Neural-network predictions for materials that may not exist (not simulated directly)

We ran ML-r2SCAN with HSE06's shift on amorphous Zn16Te68Se16 (remark: a learned potential made the glass; this method failed a lab check) and found that its estimated optical gap E$_{opt}$ from Tauc extrapolation is 0.68 eV.

When monoclinic Mo$_{2}$OBr$_{2}$ (space group C2/m) (absolute temperature 300 K) is calculated with ML-r2SCAN+U, the isotopically pure lattice thermal conductivity is 6.0 W m⁻¹ K⁻¹.

We ran ML-r2SCAN+rVV10 with HSE06 band edges on the interface between Rh(001) and K-terminated KMgF$_{3}$(001) and found that its n-type barrier height is 5.71 eV.

We ran ML-DFT (r2SCAN) on the (10-10) surface of Cs2Zr6Te9 (space group P-62m) and found that its surface energy is 0.38 J/m^2.

We ran ML-DFT (r2SCAN) on orthorhombic Zn$_{4}$YO$_{2}$ (space group Cmmm) and found that its ΔE$_{f}$ is -1.43 eV per atom.

We ran an ML model of a dielectric-dependent hybrid + spin-orbit coupling on BaSnO3/BaZr0.75Ti0.25O3 on AgTaO3(001) (remark: this method failed a lab check) and found that its conduction band offset of BaZr$_{0.75}$Ti$_{0.25}$O$_{3}$ with respect to BaSnO$_{3}$ is 1.16 eV.

When amorphous GeTeSe (atomic ratio Ge:Te:Se = 12:31:57) is calculated with ML-DFT (r2SCAN) (remark: a learned potential made the glass), the static dielectric constant is 15.8.

When a zinc-on-tellurium antisite in orthorhombic ordered ZnTe$_{0.75}$S$_{0.25}$ (space group Pmm2) is calculated with ML-r2SCAN+rVV10 with HSE06 band edges (remark: further charges may be stable), the (+1/0) CTL above the VBM is 0.80 eV.

When amorphous Y–Al–Sc–Si–O (18.2 at.% Y, 7.4 at.% Al, 7 at.% Sc, 6.2 at.% Si and 61.2 at.% O) is calculated with ML-DFT (r2SCAN) (remark: a learned potential made the glass), the formation energy is -3.47 eV per atom.

When amorphous Si–Sr–Sc–O–N (30 at.% Si, 6.6 at.% Sr, 2.3 at.% Sc, 42.7 at.% O and 18.3 at.% N) is calculated with ML-DFT (r2SCAN) (remark: a learned potential made the glass), the estimated band gap (tail states included) is 3.37 eV.

We ran ML-DFT (r2SCAN) on Sc3Pd7Au2 (space group R-3m) and found that its elastic shear modulus is 50 GPa.

When ScZrPd2 (space group Cmcm) is calculated with ML-DFT (r2SCAN), the unscreened plasma frequency is 3.74 eV.